Output of a DFT surrogate for possibly hypothetical materials (not calculations):

With ML-r2SCAN, we obtain for Ni2Si on InGaP2(001) an interfacial energy γ of 1.23 J/m^2.

Calculations on an isolated Pd impurity in iron (space group P63/mmc) with ML-r2SCAN yield a solution energy referenced to the solute's elemental chemical potential of 0.18 eV.